* LuNaO$_2$ (#2), at 300 K: ML-DFT-r2SCAN isotopically pure lattice thermal conductivity 6.2 W/(m K)
* NiSi$_2$ (110)–single-layer PtS$_2$ interface: ML-r²SCAN+rVV10 with HSE06 band edges (remark: this method failed a lab check) electron barrier 0.90 eV
* K4MoO4 (P-421c), neutral O vacancy, O-rich: ML-r²SCAN+U formation energy 5.27 eV
* V$_4$Zr$_8$HfLu$_7$ (#187): ML-DFT-r2SCAN formation energy 0.07 eV/atom
* non-crystalline Te-Ge-As-Sb (40 at.% Ge, 12 at.% As and 5 at.% Sb, balance Te): ML-r²SCAN+rVV10 (remark: a learned potential made the glass) density 5.45 g/cm³
* AlIn$_8$Ca$_2$ (#123): ML-DFT-r2SCAN predicted band gap 0.00 eV
* CaZnSi2N4 (I-4): ML-DFT-r2SCAN (remark: without LO-TO splitting) highest zone-center phonon 931 cm-1
* Ga$_7$Te$_8$(110) slab (#212): ML-r²SCAN+rVV10 work function 4.71 eV
* amorphous SiO2/HfO2 with an oxide layer of K: ML-DFT-r2SCAN (remark: a learned potential made the glass; this method failed a lab check; the HfO2 is largely crystalline) threshold shift -2.102 V
* ZnGa2CoRh31 (P4/mmm): ML-DFT-r2SCAN (remark: without LO-TO splitting) highest zone-center phonon 256 cm-1
* AuHSb (#186): ML-DFT-r2SCAN resistivity at 300 K 36.7 μΩ cm
* Ag$_2$SiSe$_3$ (#9): ML-DFT-r2SCAN (remark: without LO-TO splitting) highest zone-center phonon 457 cm-1
* CrPS (#198): ML-DFT-r2SCAN electron effective mass 2.31 m_e
* interface between Au$_3$Cu and Ge (001): ML-DFT-r2SCAN interface energy 0.56 J/m²
* InRh$_2$Ca$_2$ (#194): ML-DFT-r2SCAN shear modulus 25.4 GPa
* C$_{13}$H$_{13}$F$_3$O$_3$S (#160): ML-r²SCAN+rVV10 electron effective mass 6.0 m_e